ML-r²SCAN+rVV10 gives a-Ga0.39As0.31Sn0.3 (remark: a learned potential made the glass) a formation energy relative to the pure elements of -0.04 eV/atom.
ML-r2SCAN gives amorphous Co61Ga22Zr17 (remark: a learned potential made the glass) a formation energy relative to the pure elements of -0.12 eV/atom.
ML-r²SCAN+rVV10 predicts that melt-quenched amorphous Si0.34Te0.28B0.21Ge0.17O1.89 (remark: a learned potential made the glass) has a formation energy relative to the pure elements of -2.10 eV/atom.
ML-r²SCAN+rVV10 predicts that melt-quenched amorphous Si0.41Zn0.36La0.17Ca0.06O1.49 (remark: a learned potential made the glass) has a formation energy relative to the pure elements of -2.77 eV/atom.
ML-r²SCAN+rVV10 gives melt-quenched amorphous yttrium oxynitride (YO1.286N0.143) (remark: a learned potential made the glass) a formation energy relative to the pure elements of -3.55 eV/atom.
ML-r²SCAN+rVV10 gives melt-quenched amorphous Se0.5Sb0.26Te0.24 (remark: a learned potential made the glass) a formation energy relative to the pure elements of -0.06 eV/atom.
ML-r²SCAN+rVV10 gives amorphous Sb18Se60Te13S9 (remark: a learned potential made the glass) a formation energy relative to the pure elements of -0.02 eV/atom.
ML-r²SCAN+rVV10 gives amorphous Sb38In22Te40 (remark: a learned potential made the glass) a formation energy relative to the pure elements of -0.08 eV/atom.
ML-r²SCAN+rVV10 gives melt-quenched amorphous SiCNH (atomic ratio Si:C:N:H = 67:8:13:12, 2.339 g/cc) (remark: a learned potential made the glass) a formation energy relative to the pure elements of -0.02 eV/atom.
ML-r²SCAN+rVV10 gives amorphous Ta62Mo38 oxide (remark: a learned potential made the glass) a formation energy relative to the pure elements of -2.75 eV/atom.
ML-r²SCAN+rVV10 predicts that melt-quenched amorphous Te0.5Ge0.21Se0.15Sb0.14 (remark: a learned potential made the glass) has a formation energy relative to the pure elements of -0.01 eV/atom.
ML-r²SCAN+rVV10 gives amorphous Mo44W40Si16 oxide (remark: a learned potential made the glass) a formation energy relative to the pure elements of -2.28 eV/atom.